Estimated by a model fitted to DFT

We ran ML-predicted r2SCAN+rVV10 on the Zr(0001)/RhSi(001) interface (remark: this method has passed no lab check, and failed one on pairs that react) and found that its ideal work of separation is 3.97 J m⁻².

We ran ML-predicted r2SCAN+rVV10 on fcc Pd(111) covered by cubic ScSe(100) and found that its ideal work of separation is 3.05 J m⁻².

When thortveitite-type In2Si2O7(010) covered by cubic LuPd(110) is calculated with ML-predicted r2SCAN+rVV10 (remark: this method failed a lab check: work of separation), the ideal work of separation is 3.22 J m⁻².

When cubic ThN(100) covered by hexagonal Hf(10-10) is calculated with ML-predicted r2SCAN+rVV10, the ideal work of separation is 2.56 J m⁻².

We ran ML-predicted r2SCAN+rVV10 on orthorhombic Sb2S3(100) covered by cubic AlP(100) and found that its ideal work of separation is 0.59 J m⁻².

When orthorhombic PbCl2(100) covered by orthorhombic BaCl2(100) is calculated with ML-predicted r2SCAN+rVV10, the ideal work of separation is 0.46 J m⁻².

When cubic FeCo(110) covered by hexagonal ZrNi3(10-10) is calculated with ML-predicted r2SCAN+rVV10, the ideal work of separation is 4.27 J m⁻².

We ran ML-predicted r2SCAN+rVV10 on rhombohedral NaBiO3(0001) covered by hexagonal Mg(0001) (remark: this method failed a lab check: work of separation) and found that its ideal work of separation is 6.16 J m⁻².

When spinel MgSc2S4(110) covered by tetragonal FeNi(100) is calculated with ML-predicted r2SCAN+rVV10 (remark: this method failed a lab check: work of separation), the ideal work of separation is 1.49 J m⁻².

When orthorhombic SrSn(010) covered by cubic ScS(100) is calculated with ML-predicted r2SCAN+rVV10, the ideal work of separation is 0.57 J m⁻².

We ran ML-predicted r2SCAN+rVV10 on cubic ZrB12(100) covered by tetragonal ZrSiSe(001) and found that its ideal work of separation is 1.02 J m⁻².

We ran ML-predicted r2SCAN+rVV10 on P63/mmc Ti3Al(10-10) on Fm-3m Ni(111) and found that its ideal work of separation is 4.71 J m⁻².